A fitted model's guesses for known or invented materials.

1. MnAsO3F·2H2O [P-1]: ML-r2SCAN+U+rVV10 average electron effective mass 0.49 m₀
2. NaGaMo2O8 [P-1]: ML-r2SCAN average electron effective mass 7.4 m₀
3. Sr5Si5Te6Se9 [C2/m]: ML-r2SCAN+rVV10 average electron effective mass 0.90 m₀
4. C6H12N2NiO6 [P2_1]: ML-r2SCAN+U average electron effective mass 22.1 m₀
5. KNa2Mg12As9 [Ibca]: ML-r2SCAN, without spin-orbit coupling, over all directions average electron effective mass 0.248 m₀
6. calcium metaniobate [C2/m]: ML-r2SCAN+U average electron effective mass 1.49 m₀
7. Ca3Si3Ag6NF27 [C2]: ML-r2SCAN average electron effective mass 13.7 m₀
8. C22H18O6 [C2]: ML-r2SCAN+rVV10 average electron effective mass 6.2 m₀
9. AgZnGaS3 [Pna2_1]: ML-r2SCAN+rVV10 average electron effective mass 0.203 m₀
10. NaLiSm2Si2O8 [P6_3mc]: ML-r2SCAN average electron effective mass 0.59 m₀
11. Cs2SrSiS4 [I-4]: ML-r2SCAN average electron effective mass 0.60 m₀
12. Pb8Zr4Ti3SnO24 [I4mm]: ML-r2SCAN average electron effective mass 0.90 m₀